Read every value below as a machine-learned estimate of what the stated method would give, not as a calculation or measurement. Some random noise has been added.

We report the ML-HSE06 binding energy (positive if they attract) (between neutral defects) for the Be–Be complex (Be_Ge–Be_Si) in zinc-blende Si0.5Ge0.5 (atomically ordered alloy) as 0.8 eV.
With exchange and correlation described by ML-HSE06, the Eb (neutral pair from neutral constituents, energy cost of separating the pair) for Ta_Ge-Li_Ge in germanium (Ge) is 2.25 eV.
The entry for an yttrium–gold defect pair (Y_Ge–Au_i) in zinc-blende Si0.5Ge0.5 (long-range-ordered alloy) records the ML-HSE06 binding energy (positive if they attract) (between neutral defects) as 2.9 eV.
Note that the ML-HSE06 total binding energy (neutral cluster relative to all its separate neutral parts, positive if bound) for a vacancy whose nearest neighbours include one In and one Ga in diamond-cubic germanium (Fd-3m) is 1.83 eV.
